- ekanite (ThCa2Si8O20), vanadium substituting for silicon, at the chemical potential limit most favorable to the defect: ML-r²SCAN with HSE06 band edges (remark: further charges may be stable) formation energy with Fermi level in mid gap 1.09 eV
- ordered BaTe0.5Se0.5 (P4/mmm): ML-r²SCAN+rVV10 formation energy -2.23 eV per atom
- β-Al0.75Ga1.25O3/β-Al1.25In0.5Ga0.25O3 on β-AlGaO3(001): an ML model of a dielectric-dependent hybrid + spin-orbit coupling (remark: this method failed a lab check) electron barrier from the first layer into the second -0.33 eV
- Mn3Mo2Si (P63/mmc): ML-r²SCAN shear modulus 126 GPa
- beta-W, isolated Mo solute atom: ML-r²SCAN heat of solution from its element 0.04 eV
- film of Ti2AlC on 3C-SiC (001): ML-r²SCAN interface energy 0.42 J/m²
- AgCd2AlS4 (I-42m), (102) surface: ML-r²SCAN ionization potential 6.08 eV
- Nd4C2Br3 (Pnma): ML-HSE06 (remark: 4f levels left out) predicted band gap 0.00 eV
- CsFe2F6 (Pnma): ML-r²SCAN+U+rVV10 and HSE06 static dielectric constant 8.2
- nickel ditelluride contact to 1L-MoS2: ML-r²SCAN+rVV10 with HSE06 band edges (remark: this method failed a lab check) electron barrier 0.54 eV
- Ti3Ge2 (P4/mbm), (100) surface: ML-BEEF-vdW, on RPBE's structures adsorption energy of S by BEEF-vdW -3.32 eV
- gallium(III) selenide deposited on germanium: ML-r²SCAN with hybrid band edges (remark: a learned potential made the glass; this method failed a lab check) electron barrier 1.31 eV
- Co6In19Hf2Y44 (I4/mmm): ML-r²SCAN predicted band gap 0.00 eV
- Mo2Sr3O (P-1), (010) face: ML-r²SCAN+rVV10 work function 2.53 eV
- Rb2VO8As2 (P212121), (011) face, from the bulk band edges: ML-HSE06 ionization potential 6.70 eV
- Rh8AsSb2 (Immm): ML-HSE06 predicted band gap 0.00 eV